Rough figures, taken from calculations and perturbed at random.

At the approximate HSE06 level, the energy change on moving the impurity from the main interface site to the In site in the second atomic layer of In₀.₅Ga₀.₅As for Ge in place of Ga or In at the interface of In0.5Ga0.5As on InP(001) (1.43×10¹⁴ per cm²) is 0.0 eV.
For S in place of As or P at the interface of In0.5Ga0.5P on GaAs(001) (1.56×10¹⁴ per cm²), we find the approximate HSE06 energy at the As site in bulk GaAs relative to the main interface site to be about 0.2 eV.
Evaluating the energy at the Ge site in bulk Si₀.₅Ge₀.₅ relative to the main interface site for Bi in place of Ge or Si at the interface of Si0.5Ge0.5 on Ge(001) (1.55×10¹⁴ per cm²) (remark: the alloy is an ordered stand-in) with approximate HSE06 gives about 0.04 eV.
Here the relative energy when substituting for Ge in the bulk-like region of Ge (main interface site = 0) for Sb in place of Ge at the interface of GaAs on Ge(110) (1.46×10¹⁴ per cm²) is given by approximate r²SCAN as about 0.02 eV.
For the GaP/Si(001) heterojunction with Zn replacing an interfacial Si atom (1.69×10¹⁴/cm²), we find the approximate r²SCAN relative energy when substituting for Si in the bulk-like region of Si (main interface site = 0) to be about 0.8 eV.
The entry for interstitial Na at the Si₀.₇₅Ge₀.₂₅/Si(110) interface (1.19×10¹⁴/cm²) (remark: the alloy is an ordered stand-in) records the approximate HSE06 energy at an interstitial site in the interface with respect to the main interfacial site as 0.0 eV.
The table lists the approximate HSE06 energy at an interstitial site in the interface with respect to the main interfacial site for interstitial Na at the Si₀.₅Ge₀.₅/Si(110) interface (1.19×10¹⁴/cm²) (remark: the alloy is an ordered stand-in) as about -0.1 eV.
The approximate HSE06 prediction for the energy change on moving the impurity from the main interface site to the P site in the second atomic layer of In₀.₅Ga₀.₅P of As- or P-site O at the In₀.₅Ga₀.₅P-on-GaAs(001) interface (1.56×10¹⁴/cm²) is -0.02 eV.
Modelling thallium substituted for germanium or silicon at the interface of Ge grown on Si(111) (1.95×10¹⁴/cm²) with approximate r²SCAN, one finds that the relative energy when substituting for Ge in the bulk-like region of Ge (main interface site = 0) is 0.0 eV.
Note that the approximate r²SCAN energy at the Ga site in bulk In₀.₅Ga₀.₅As relative to the main interface site for Zn replacing Al, Ga or In at the interface of In₀.₅Al₀.₅As grown on (001) In₀.₅Ga₀.₅As (1.44×10¹⁴/cm²) is -0.04 eV.
The approximate r²SCAN data give the energy at the Ga site in bulk In₀.₅Ga₀.₅As relative to the main interface site for Mg in place of Al, Ga or In at the interface of In0.5Al0.5As on In0.5Ga0.5As(001) (1.44×10¹⁴ per cm²) as about 0.0 eV.
The approximate r²SCAN functional places the energy at an interstitial site in the interface with respect to the main interfacial site for interstitial Li at the Si₀.₅Ge₀.₅/Si(110) interface (1.19×10¹⁴/cm²) (remark: the alloy is an ordered stand-in) at about -0.01 eV.
System: substitutional Sn on Ge or Si sites at the Si₀.₅Ge₀.₅/Si(001) interface (1.69×10¹⁴/cm²) (remark: the alloy is an ordered stand-in); functional: approximate r²SCAN; energy at the Si site in bulk Si₀.₅Ge₀.₅ relative to the main interface site: about -0.03 eV.
For Cd in place of Al, Ga or In at the interface of In0.5Al0.5As on In0.5Ga0.5As(001) (1.44×10¹⁴ per cm²), approximate r²SCAN gives the ΔE vs. main interface site (Ga site, In₀.₅Ga₀.₅As atomic layer 8) as 0.00 eV.
According to approximate r²SCAN, the ΔE vs. main interface site (As site, GaAs atomic layer 8) for interfacial As-site P in the Al₀.₂₅Ga₀.₇₅As/GaAs(001) heterostructure (1.56×10¹⁴/cm²) equals about 0.0 eV.
